Surrogate-model predictions

* cubic BAs in F-43m, Ga on the B sublattice next to Sn occupying one B site: estimated HSE06 binding energy with pair and constituents neutral -0.13 eV
* silicon, extra Cl atom between lattice sites directly beside one Al atom in place of a host Si atom: surrogate HSE06 binding energy (positive if they attract) (Al_Si(-1) + Cl_i(+1) → Al_Si–Cl_i(0)) 1 eV
* hexagonal La2O3, substitutional F on the O site directly beside an extra Ni atom between lattice sites: ML-HSE06 binding energy of the complex formed via F_O(+1) + Ni_i(0) → F_O–Ni_i(+1) 0.16 eV
* HfSiO4 in I41/amd, nearest-neighbour pair of an empty O lattice site and a single In atom replacing Si: estimated HSE06 pair binding energy for a Fermi level at the valence band's top 1.45 eV
* wurtzite ZnO in P63mc, In on Zn's site next to interstitial Be: ML-estimated HSE06 binding energy (positive if they attract) (In_Zn(+1) + Be_i(+2) + 2 e⁻ → In_Zn–Be_i(+1)) -0.57 eV
* α-Al2O3 in R-3c, K on Al's site next to interstitial F: ML-estimated HSE06 binding energy of the -1 complex 1.68 eV
* 2H-WS2, first-neighbour pair formed by substitutional Be on the W site and Ga on the W sublattice: ML-estimated HSE06 binding energy for Be_W(-2) + Ga_W(-1) → Be_W–Ga_W(-3) -0.42 eV
* zinc-blende SiC, complex of Cl in place of one C atom and a Cl_C substitution: ML-predicted HSE06 fixed-charge binding energy for Cl_C(+3) + Cl_C(+3) → Cl_C–Cl_C(+6) -3.25 eV
* 2H-MoS2 in P63/mmc, Li_Mo-Te_S complex: estimated HSE06 binding energy (positive if they attract) (Li_Mo(0) + Te_S(0) → Li_Mo–Te_S(0)) 1.07 eV
* zinc-blende AlAs, vacant Al site next to the Ni_i defect: ML-predicted HSE06 binding energy for v_Al(-2) + Ni_i(0) → v_Al–Ni_i(-2) 1.25 eV
* bulk hexagonal BN, In at a B site paired with Lu on the B site: ML-predicted HSE06 neutral complex dissociation energy 0.36 eV
* monoclinic HfO2, As atom occupying an O site next to Sr replacing a Hf atom: estimated HSE06 binding energy (positive if they attract) (Fermi level at the host's own trapped hole's level) 0.89 eV
* monoclinic ZrO2, first-neighbour pair formed by the Ta-on-Zr substitution and an extra K atom between lattice sites: ML-HSE06 binding energy (positive if they attract) (Fermi level at mid-gap) -0.06 eV
* zinc-blende GaSb in F-43m, Ge on Ga's site next to interstitial Li: ML-predicted HSE06 binding energy associated with Ge_Ga(+1) + Li_i(+1) + 2 e⁻ → Ge_Ga–Li_i(0) 0.01 eV
* bulk 2H-WSe2, complex of Si substituting for W and a V_Se vacancy: ML-HSE06 charge-neutral pair binding energy 0.34 eV
* rutile SnO2 in P42/mnm, As on Sn's site next to Cu on Sn's site: surrogate HSE06 association energy for As_Sn(+1) + Cu_Sn(-2) → As_Sn–Cu_Sn(-1) 1.29 eV
* HfZrO4 in Pc, extra, interstitial F atom beside As at a Hf site, an ordered alloy: estimated HSE06 binding energy (positive if they attract) (between neutral defects) 3.04 eV
* wurtzite GaN in P63mc, complex of tin substituting for gallium and a carbon interstitial: ML-predicted HSE06 charge-conserving binding energy for Sn_Ga(+1) + C_i(-1) + e⁻ → Sn_Ga–C_i(-1) 0.63 eV
* wurtzite AlN in P63mc, 1NN complex of a single Ni interstitial with Fe on the Al sublattice: estimated HSE06 neutral-state association energy 0.69 eV
* diamond-cubic Ge in Fd-3m, Sr_Ge-Be_i complex: surrogate HSE06 complex binding energy, Sr_Ge(-1) + Be_i(+2) → Sr_Ge–Be_i(+1) 1.39 eV
* alpha-quartz SiO2 in P3221, S on O's site next to interstitial N: ML-HSE06 fixed-charge binding energy (q = 0) 0.66 eV
* diamond (C), substitutional Ti on the C site in the first coordination shell of C at an interstitial site: surrogate HSE06 pair binding energy (Ti_C(+1) + C_i(+1) → Ti_C–C_i(+2)) 3.4 eV
* zinc-blende GaAs, complex of a Br_As substitution and a N_i interstitial: ML-estimated HSE06 Fermi-level-dependent binding energy at mid-gap 1.23 eV
* bixbyite In2O3, Al on In's site next to interstitial H: ML-estimated HSE06 binding energy (Fermi level at the conduction band's bottom) 0.23 eV
* zircon-type ZrSiO4, P at a site normally held by Zr adjacent to Ag substituting for Zr: ML-predicted HSE06 energy lowering upon pairing, Ag_Zr(-3) + P_Zr(+1) → Ag_Zr–P_Zr(-2) 1.27 eV
* litharge-type SnO, Ti at a Sn site next to an extra, interstitial Fe atom: ML-estimated HSE06 charge-neutral pair binding energy 0.19 eV
* β-Ga2O3 in C2/m, S on O's site next to interstitial Mn: ML-predicted HSE06 neutral-state association energy 0.01 eV
* cubic Y2O3 in Ia-3, complex of Sn at a site normally held by Y and an interstitial Y atom at nearest-neighbour separation: estimated HSE06 binding energy (positive if they attract) (between neutral defects) 4.12 eV
* ceria (CeO2) in Fm-3m, lithium on the cerium site next to a tin atom occupying a cerium site: ML-HSE06 binding energy with pair and constituents neutral 0.59 eV
* zinc-blende SiGe, C-on-Ge substitution in the first coordination shell of Si at an interstitial site, an ordered alloy: ML-estimated HSE06 binding energy associated with C_Ge(0) + Si_i(+1) → C_Ge–Si_i(+1) 1.14 eV
* cubic CaF2, 1NN complex of Br substituting for F with a single P atom replacing Ca: ML-HSE06 binding energy (positive if they attract) (between neutral defects) 1.52 eV
* zinc-blende ZnTe, one Cl atom in place of a host Te atom immediately neighbouring Mg at a site normally held by Zn: ML-estimated HSE06 binding energy associated with Cl_Te(-1) + Mg_Zn(0) → Cl_Te–Mg_Zn(-1) 0.52 eV